Provenance: each value below was estimated by a machine-learned model emulating the named method, and none was calculated or measured. Some random noise has been added.

The surrogate HSE06 number for the E_bind for neutral pair from neutral constituents (> 0 is attractive) of germanium-site bismuth next to germanium-site sodium in zinc blende Si0.5Ge0.5 (F-43m, cubic, an ordered alloy) is about 2.01 eV.
[surrogate HSE06] The incremental interstitial binding energy for silicon-I containing vanadium at an interstitial site attached to a vacancy with one Mg on neighbouring lattice sites (remark: all defects neutral) is 2.50 eV.
Density functional theory with surrogate HSE06 puts the interstitial detachment energy (cost of moving the added interstitial far from the cluster, all species neutral) for a vacancy whose nearest neighbours include one Bi in diamond-cubic germanium (Fd-3m, no. 227) with the Cr interstitial attached at 2.7 eV.
In surrogate HSE06, the binding energy (positive if they attract) (between neutral defects) associated with Ta in an interstitial position paired with Na on a lattice site in α-Ge is 2.49 eV.
Surrogate HSE06 pair binding energy (> 0 is attractive) for neutral defects for the complex formed by vanadium on the Si site and Br on the Si site in zinc blende Si₀.₅Ge₀.₅ (modeled as an ordered alloy): about 1.3 eV.
With exchange and correlation described by surrogate HSE06, the binding energy (positive if they attract) (between neutral defects) for a nearest-neighbor Pd_i–W_Si pair in zinc-blende Si0.5Ge0.5 (alloy in an ordered configuration) is 2.6 eV.
Surrogate HSE06 pairing energy for neutral defects (positive = bound) for a complex of a Cu substitutional and a Br substitutional in germanium (Ge): 1.9 eV.
With surrogate HSE06, the binding energy of the complex for neutral pair from neutral constituents (positive if bound) for the (Crᵢ + O(Si)) complex in Si is about 1.7 eV.
Surrogate HSE06 puts the complex binding energy (positive if bound) for neutral defects for a Si-site vacancy complexed with substitutional Sr on the Ge site in zinc-blende GeSi (alloy in an ordered configuration) at 3.15 eV.
[surrogate HSE06] The E_b for neutral pair from neutral constituents (energy cost of separating the pair) for interstitial Co next to interstitial Nb in diamond cubic Si (Fd-3m) is 1.34 eV.
In the case of a single N3SV defect in diamond cubic Si (Fd-3m) (remark: all defects neutral), the cumulative binding energy from surrogate HSE06 is 10.5 eV.
Going by surrogate HSE06, the complex binding energy (neutral defects, energy cost of separating the pair) for Niᵢ-F_Ge in zinc-blende SiGe (F4̄3m, ordered alloy phase) should be 2.3 eV.
Next is Nb on Si's site next to interstitial B in zinc-blende SiGe (F-43m, an ordered alloy), where surrogate HSE06 puts the binding energy (positive if they attract) (between neutral defects) at about 2.05 eV.
Entry for a Li–Cr defect pair (Liᵢ–Cr_{Si}) in zinc-blende Si₀.₅Ge₀.₅ (alloy with ordered site occupancy): surrogate HSE06 binding energy (positive if they attract) (between neutral defects) = 1.5 eV.
For Pd on Ge's site next to interstitial vanadium in zinc-blende SiGe (F-43m, an ordered alloy), surrogate HSE06 gives the binding energy (energy cost of separating the pair) for neutral pair from neutral constituents as 1.83 eV.
